Surrogate-model predictions

ML-predicted r2SCAN+rVV10 gives LiZn(100) (Fd3̄m)/Ru(101̄0) (P6₃/mmc) an interface separation energy of 3.09 J/m².
ML-predicted r2SCAN+rVV10 gives Pm-3n Mo3Si(111) on P41212 Ti5Si4(100) an interface separation energy of 4.52 J/m².
ML-predicted r2SCAN+rVV10 gives Cu(111)/Ta-ended TaB₂(0001) (remark: this method has passed no lab check, and failed one on pairs that react) a work of interfacial separation per unit area of 4.39 J/m².
ML-predicted r2SCAN+rVV10 gives Fm-3m Ar(100) on Pa-3 FeS2(100) an interface separation energy of 0.19 J/m².
ML-predicted r2SCAN+rVV10 gives Y₅Ge₃(0001) (P6₃/mcm)/Ni₂Si(101) (Pnma) an interface separation energy of 2.98 J/m².
ML-predicted r2SCAN+rVV10 predicts that YSi₂(101̄1) (P6/mmm)/Ir(110) (Fm3̄m) has an interface separation energy of 4.69 J/m².
ML-predicted r2SCAN+rVV10 predicts that Tl(0001)/YVO₄(100) (remark: this method failed a lab check: a work of adhesion's change between two substrates) has a work of interfacial separation per unit area of 0.47 J/m².
ML-predicted r2SCAN+rVV10 gives Sc₅Ge₃(101̄0) (P6₃/mcm)/Pt₂Si(112) (I4/mmm) an interface separation energy of 3.41 J/m².